ML estimates for known or invented materials (not first-principles results):

ML-r2SCAN with HSE06 band edges gives a Tl vacancy (V_Tl) in CdTl₄P₄S in R3m (growth conditions most conducive to defect formation) (remark: further charges may be stable) a ΔH_f (E_F = E_VBM + E_g/2) of 1.34 eV.
an ML model of the study of adsorption in HSE06+D4 (starting from r2SCAN's structures) gives a Sc₂MnGeSi(20-1) slab in C2/m a S adsorption energy (HSE06+D4) of -2.61 eV.
ML-DFT-r2SCAN gives Y2Au2Sn in P42/mnm an intraband plasma frequency of 3.26 eV.
ML-r2SCAN+rVV10 with HSE06 band edges predicts that a Sn vacancy (V_Sn) in Mn₄SnSe₅ in I-4 (growth conditions most conducive to defect formation) (remark: further charges may be stable) has a ΔH_f (E_F = E_VBM + E_g/2) of 0.73 eV.
ML-r2SCAN+rVV10 predicts that Fm-3m SrF2(111) on P-31m Ta2N(0001) (remark: this method failed a lab check) has a work of separation per unit area of 1.18 J/m^2.
ML-r2SCAN+U predicts that LiCo(SO₄)(OH) in P2₁/c (remark: without LO-TO splitting) has a highest-frequency Γ mode without LO–TO splitting of 3702 cm⁻¹.
ML-r2SCAN+rVV10 predicts that AsPH₁₆C₃N₂O₈ in R3m has a m_h of 10.2 mₑ.
ML-r2SCAN+U gives a neutral Sr vacancy (V_Sr) in Sr₃Pd₂O₆ in R-3c (Sr-rich chemical potentials) an E_form of 7.96 eV.